{"compound": "MgPd2Ga", "space_group": "Fm-3m", "system": "Mg and Pd on each other's sites, charge: 0", "method": "ML-r2SCAN meta-GGA", "ΔE for site exchange of a nearby atom pair [eV]": 1.18}
{"compound": "Cs2V5BO13", "space_group": "#36", "method": "ML-r2SCAN, with HSE06's ε∞", "total (electronic + ionic) dielectric constant": 8.2}
{"compound": "Ta3Bi (111)", "space_group": "#223", "method": "ML-r2SCAN+rVV10", "γ_surf [J/m²]": 2.17}
{"compound": "Ca3Ga2Ti3O12", "space_group": "Ia-3d", "method": "ML-r2SCAN meta-GGA", "total (electronic + ionic) dielectric constant": 12.3}
{"compound": "Ca2TiSnSi2O10", "space_group": "P-1", "system": "Pt on Sn's site", "method": "ML-HSE06 hybrid DFT", "remark": "further charges may be stable", "(0/-) level relative to the valence band maximum [eV]": 3.59}
{"compound": "In5TeAs3Se2 (10-12)", "space_group": "#157", "method": "ML-r2SCAN meta-GGA", "γ_surf [J/m²]": 0.47}
{"compound": "TaCoGa", "space_group": "P-6m2", "system": "(0001) surface", "method": "ML-r2SCAN meta-GGA", "γ_surf [J/m²]": 2.23}
{"compound": "Hf3Mn4In8FeO24", "space_group": "#2", "system": "at T = 300 K", "method": "ML-r2SCAN+U", "lattice thermal conductivity without isotope scattering [W m⁻¹ K⁻¹]": 3.8}
{"compound": "Y4Ta11ReO36", "space_group": "P1", "system": "(01-2) surface, from the bulk band edges", "method": "ML-HSE06 hybrid DFT", "IP [eV]": 6.27}
{"compound": "C15H18O5 (001)", "space_group": "#4", "system": "from the bulk band edges", "method": "ML-HSE06 hybrid DFT", "IP [eV]": 6.03}
{"compound": "Sr2NI (10-14) on ZnP2 (001)", "method": "ML-r2SCAN+rVV10", "remark": "this method failed a lab check", "work of separation [J/m²]": 0.80}
{"compound": "RbZn2GaO6", "space_group": "#162", "system": "Li-on-Zn substitution", "method": "an ML model of the study of a defect (r2SCAN, against HSE06's band edges)", "remark": "further charges may be stable", "defect formation energy at mid-gap under the most favorable growth conditions [eV]": 0.30}